Surrogate-model predictions

## δ-Ni2Si (001) grown on orthorhombic BaPd (010)
estimated r²SCAN+rVV10 results
work of separation: 1.62 J/m²

## tetragonal MoSi2 (001) grown on hexagonal AuSn (10-11)
estimated r²SCAN+rVV10 results
work of separation: 2.08 J/m²

## bcc W (110) grown on cubic Pd3Sn (100)
estimated r²SCAN+rVV10 results
work of separation: 4.71 J/m²

## tetragonal Nb4N5 (100) grown on tetragonal Th2N2Te (101)
estimated r²SCAN+rVV10 results
remark: this method failed a lab check: work of separation
work of separation: 2.05 J/m²

## cubic AlP (110) grown on tetragonal MgF2 (110)
estimated r²SCAN+rVV10 results
work of separation: 1 J/m²

## P212121 BaGeO3(001) on Pnma MgB4(001)
estimated r²SCAN+rVV10 results
work of separation: 1.4 J/m²

## Fm-3m NaCl(100) on C2/m MgMoO4(110)
estimated r²SCAN+rVV10 results
work of separation: 0.24 J/m²

## Cmcm ZrSi(001) on R-3m RbLaO2(0001)
estimated r²SCAN+rVV10 results
remark: this method failed a lab check: work of separation
work of separation: 0.26 J/m²